Output of a DFT surrogate for materials that may not exist (not simulated directly)

ML-r2SCAN+rVV10 run on CdSe (0001)A [P63mc] deposited on RuO2 (110) [P42/mnm] (remark: this method failed a lab check) finished: work of separation = 0.92 J/m²
ML-r2SCAN+rVV10 run on Ag (110) [Fm-3m] deposited on AlSb (110) [F-43m] (remark: this method failed a lab check) finished: work of separation = 1.27 J/m²
ML-r2SCAN+rVV10 run on RuB2 (110) [Pmmn] deposited on Cu (111) [Fm-3m] (remark: this method failed a lab check) finished: work of separation = 3.42 J/m²
ML-r2SCAN+rVV10 run on Pb (100) [Fm-3m] deposited on ZnCl2 (100) [Pna21] (remark: this method failed a lab check) finished: work of separation = 0.44 J/m²
ML-r2SCAN+rVV10 run on W (111) [Im-3m] deposited on PbTe (111) [Fm-3m] (remark: this method failed a lab check) finished: work of separation = 2.32 J/m²
ML-r2SCAN+rVV10 run on Mn5Ge3 (0001) [P63/mcm] deposited on Nb3Au (111) [Pm-3n] (remark: this method failed a lab check) finished: work of separation = 3.75 J/m²
ML-r2SCAN+rVV10 run on PbSe (111) [Fm-3m] deposited on Sb2TeSe2 (0001) [R3m] (remark: this method failed a lab check) finished: work of separation = 0.32 J/m²
ML-r2SCAN+rVV10 run on Sr2NBr (0001) [R-3m] deposited on Cu2HgSiTe4 (001) [I-42m] (remark: this method failed a lab check) finished: work of separation = 0.24 J/m²
ML-r2SCAN+rVV10 run on MoS2 (0001) [P63/mmc] deposited on Rb2PtCl6 (100) [Fm-3m] (remark: this method failed a lab check) finished: work of separation = 0.19 J/m²
ML-r2SCAN+rVV10 run on P63/mmc Ta2GaC(0001) on Pnma FeB(110) (remark: this method failed a lab check) finished: work of separation = 5.30 J/m²
ML-r2SCAN+rVV10 run on CdCl2 (0001) [R-3m] deposited on Bi2Te2Se (0001) [R-3m] (remark: this method failed a lab check) finished: work of separation = 0.19 J/m²
ML-r2SCAN+rVV10 run on VB (010) [Cmcm] deposited on CdTe (100) [F-43m], coincidence cell 2 (remark: this method failed a lab check) finished: work of separation = 2.23 J/m²
ML-r2SCAN+rVV10 run on LiBr (100) [Fm-3m] deposited on CoB (001) [Pnma] (remark: this method failed a lab check) finished: work of separation = 0.72 J/m²
ML-r2SCAN+rVV10 run on Cmcm Zr3AlN(001) on R-3m Bi2Se3(0001) (remark: this method failed a lab check) finished: work of separation = 2.23 J/m²
ML-r2SCAN+rVV10 run on Im-3m Ta(100) on P-3m1 SnSe2(0001) (remark: this method failed a lab check) finished: work of separation = 3.83 J/m²
ML-r2SCAN+rVV10 run on Fm-3m Co(111) on Cmcm NiB(111) (remark: this method failed a lab check) finished: work of separation = 4.13 J/m²